Estimated by a model fitted to DFT

cubic BAs, Ga on the B site next to a vacant B site
functional: estimated HSE06
binding energy of the complex formed via Ga_B(0) + v_B(-3) → Ga_B–v_B(-3): 0.36 eV

Hf0.5Zr0.5O2 in hafnia's polar orthorhombic form, with Hf and Zr in alternate (001) planes, interstitial Cr next to interstitial F
functional: ML-estimated HSE06
fixed-charge binding energy (q = -2): 0.2 eV

wurtzite GaN in P63mc, complex of a vacant Ga site and S on the N sublattice at nearest-neighbour separation
functional: estimated HSE06
fixed-charge binding energy (q = -1): 2.58 eV

cubic InP in F-43m, single F interstitial as a nearest neighbour of the Ga_P substitutional defect
functional: ML-HSE06
stabilization energy of the pair in Ga_P(+2) + F_i(+1) → Ga_P–F_i(+3): 1.13 eV

rutile SnO2, one Nb atom in place of a host Sn atom adjacent to a single Nb atom replacing Sn
functional: ML-predicted HSE06
binding energy when E_F lies at the valence band's top: -0.18 eV

alpha-quartz SiO2 in P3221, first-neighbour pair formed by Fe occupying one Si site and the Be_Si substitutional defect
functional: ML-estimated HSE06
binding energy (attraction positive) for Be_Si(-2) + Fe_Si(-1) → Be_Si–Fe_Si(-3): -1.79 eV

corundum (Al2O3), interstitial Ni next to interstitial O
functional: ML-predicted HSE06
binding energy (positive if they attract) (Ni_i(+1) + O_i(0) → Ni_i–O_i(+1)): 0.72 eV

monoclinic HfO2 in P21/c, Lu atom occupying a Hf site paired with a Sn_Hf substitution
functional: ML-estimated HSE06
binding energy (positive if they attract) (Lu_Hf(-1) + Sn_Hf(-2) → Lu_Hf–Sn_Hf(-3)): -0.32 eV

wurtzite ZnO, I on O's site next to S on O's site
functional: ML-predicted HSE06
fixed-charge binding energy for I_O(+2) + S_O(0) → I_O–S_O(+2): 0.31 eV

wurtzite AlN in P63mc, nearest-neighbor pair of an extra, interstitial oxygen atom and a niobium atom occupying an aluminum site
functional: estimated HSE06
binding energy (positive if they attract) (Fermi level at the valence band's top): -0.01 eV

4H-SiC, single Ga atom replacing Si in the first coordination shell of substitutional Pd on the Si site
functional: ML-estimated HSE06
defect-pair binding energy for Ga_Si(-1) + Pd_Si(-2) → Ga_Si–Pd_Si(-3): -0.86 eV

orthorhombic Si2N2O, complex of a Mn atom occupying a Si site and an extra, interstitial Na atom
functional: estimated HSE06
binding energy (positive if they attract) (Mn_Si(+1) + Na_i(+1) → Mn_Si–Na_i(+2)): -0.55 eV

Si-I, substitutional As on the Si sublattice paired with a Cr_i interstitial
functional: surrogate HSE06
binding energy of the complex formed via As_Si(+1) + Cr_i(0) + e⁻ → As_Si–Cr_i(0): 0.16 eV

zinc-blende GaAs in F-43m, C on Ga's site next to I on As's site
functional: surrogate HSE06
complex binding energy with E_F at the conduction band's bottom: 1.48 eV

germanium, Si_Ge-Zn_Ge pair
functional: surrogate HSE06
binding energy (Fermi level at mid-gap): -0.05 eV

monoclinic ZrO2, nearest-neighbor pair of a C_i interstitial and a Sc_Zr substitution
functional: ML-estimated HSE06
binding energy (positive if they attract) (Fermi level at mid-gap): 1.47 eV